1. Ba2Mg4Zn3Ge in P-6m2, hexagonal: ML-DFT (r2SCAN) reflectance at 550 nm 57 %
2. Sc2Cu6Ni2Sn4Pt3 in Pma2, orthorhombic: ML-r2SCAN+rVV10 reflectance at 550 nm 53 %
3. PtMgZnAl in F-43m: ML-DFT (r2SCAN) reflectance at 550 nm 47 %
4. In2Zr6Ga3 in P-62m, hexagonal: ML-DFT (r2SCAN) reflectance at 550 nm 49 %
5. Zr2CrIr3 in R-3m, rhombohedral: ML-DFT (r2SCAN) reflectance at 550 nm 60 %
6. FeNiPtZn in F-43m: ML-DFT (r2SCAN) reflectance at 550 nm 57 %
7. Pd6GaTe2 in I4mm, tetragonal: ML-DFT (r2SCAN) reflectance at 550 nm 63 %
8. Hf3Ta4TiIn6N14 in I-42m, tetragonal: ML-DFT (r2SCAN) reflectance at 550 nm 35 %
9. Ti5MoIr4 in P4/mmm: ML-DFT (r2SCAN) reflectance at 550 nm 53 %
10. Sc3Ag4Al2 in C2/m: ML-DFT (r2SCAN) reflectance at 550 nm 50 %
11. Ba2Sb2Al in C2/m, monoclinic: ML-DFT (r2SCAN) reflectance at 550 nm 36 %
12. HfGa7Co5Ge3 in I-43m: ML-DFT (r2SCAN) reflectance at 550 nm 51 %
13. LiMgRhSi in F-43m, cubic: ML-DFT (r2SCAN) reflectance at 550 nm 32 %
14. LaNi8Zn4 in I4/mmm, tetragonal: ML-DFT (r2SCAN) reflectance at 550 nm 59 %
15. Sr2Au3Mg in Pmm2, orthorhombic: ML-DFT (r2SCAN) reflectance at 550 nm 53 %
16. TeLaNi2Sb2 in P-3m1, trigonal: ML-DFT (r2SCAN) reflectance at 550 nm 44 %